Formula; Symmetry; Method; Result
Sr2TiO4; C2; ML-r²SCAN; hole effective mass 3.4 m_0
TcC3O3Cl; I-43m; ML-r2SCAN+rVV10; hole effective mass 24.7 m_0
Li3N; Fm-3m; ML-r²SCAN; hole effective mass 1.36 m_0
F3FrNa; No. 59; ML-r²SCAN; hole effective mass 7.2 m_0
Cs2SrMnBr6; Fm-3m; ML-r2SCAN+U+rVV10; hole effective mass 2.51 m_0
YBi23Ge2O40; P21/c; ML-r²SCAN; hole effective mass 4.3 m_0
As2KRbZn2; No. 164; ML-r2SCAN+rVV10; hole effective mass 0.38 m_0
ClO12Sb4Tl2Y; No. 148; ML-r2SCAN+rVV10, without spin-orbit coupling, averaged at 300 K, over all directions; ⟨m_h*⟩ 1.45 m_0
AlBeO7Sm3; No. 173; ML-r²SCAN; hole effective mass 2.49 m_0
niobium(V) oxybromide; No. 19; ML-r²SCAN; hole effective mass 3.3 m_0
Cs8Ga3H36PRb4Sb2; No. 9; ML-r2SCAN+rVV10; hole effective mass 11.3 m_0
Br4CaSr; No. 123; ML-r²SCAN; hole effective mass 1.30 m_0
Rb3P4; Fdd2; ML-r2SCAN+rVV10; hole effective mass 3.09 m_0
Cs2HfSc2Se6; No. 12; ML-r2SCAN+rVV10; hole effective mass 0.56 m_0
AlAs2CsO7; No. 2; ML-r²SCAN; hole effective mass 6.4 m_0
Hf3Co2Cu2Bi4; P-4m2; ML-r2SCAN, without spin-orbit coupling, averaged at 300 K, over all directions; ⟨m_h*⟩ 0.86 m_0
Rb3GaSb2; Ibam; ML-r2SCAN+rVV10; hole effective mass 1.54 m_0
B2Ga2La3Sc6Se19; No. 11; ML-r2SCAN+rVV10; hole effective mass 4.5 m_0
Ca2MgFe2O8·2H2O; No. 2; ML-r2SCAN+U; hole effective mass 7.6 m_0
AgCr2InO8; No. 164; ML-r²SCAN; hole effective mass 6.9 m_0
BaGa4LaS13Sb3; No. 11; ML-r2SCAN+rVV10; hole effective mass 2.40 m_0
N2ZnZr; No. 156; ML-r²SCAN; hole effective mass 0.71 m_0
BiBr6Cs2Li; No. 14; ML-r2SCAN+rVV10; hole effective mass 2.37 m_0
O6ScSeV; No. 15; ML-r2SCAN+U; hole effective mass 3.09 m_0